Machine-learning estimates for materials that may not exist (not simulated directly).

Formula; Symmetry; Case; Functional; Remark; Result
ZrIr2 on AlN(0001); -; -; ML-r2SCAN with HSE06 band edges; this method failed a lab check; φ_Bn 3.06 eV
Cd(0001) on CaSnO3(001) (orthorhombic perovskite structure); -; -; ML-r2SCAN+rVV10; this method failed a lab check; work of separation W_sep 0.78 J/m2
Cs2TiF6; R3; (01-12) surface; ML-r²SCAN; -; specific surface energy 0.17 J/m2
SrRh2Ge4; Pm; -; ML-r²SCAN; -; unscreened plasma frequency 3.75 eV
orthorhombic Zr3C2Al; Immm, no. 71; (010) slab; an ML model of the study of adsorption in HSE06 (starting from r2SCAN's structures); -; ΔE_H* (HSE06) -1.10 eV
hexagonal Mn3Se4; P-62m, no. 189; -; ML-r²SCAN; -; elastic shear modulus 21.3 GPa
tetragonal Zn4TeS3; I-42m, no. 121; (102) slab; ML-r²SCAN; -; ionization energy 6.01 eV
trigonal SnNa6Ge2Se9; P3221, no. 154; -; ML-r2SCAN+rVV10; -; electron band mass 0.52 m_e
trigonal Ag3O; P-3m1, no. 164; -; ML-r²SCAN; -; bulk modulus B_0 114 GPa
tetragonal Bi2Au7MgP2; I4/mmm, no. 139; -; ML-r²SCAN; -; estimated band gap 0.00 eV
Ca5In7Rh2Au2; Cmcm; -; ML-r²SCAN; -; formation enthalpy -0.67 eV per atom
amorphous P23.1K7.8Y3.1O66.1; -; -; ML-r2SCAN+rVV10; a learned potential made the glass; modulus of elasticity 36.6 GPa
cubic Ti3Co2O8; P4332, no. 212; -; ML-r2SCAN+U; -; bulk modulus B_0 143 GPa
monoclinic HgN2; C2/c, no. 15; vacant mercury site (Vac(Hg)), optimal growth conditions for forming the defect; ML-r2SCAN with HSE06 band edges; further charges may be stable; formation energy (E_F = E_g/2) 1.84 eV
monoclinic C2H8Cl3MnN; P21/c, no. 14; -; ML-r2SCAN+rVV10; -; formation enthalpy -0.63 eV per atom
NiCu14Ge; Amm2; -; ML-r²SCAN; -; formation enthalpy 0.02 eV per atom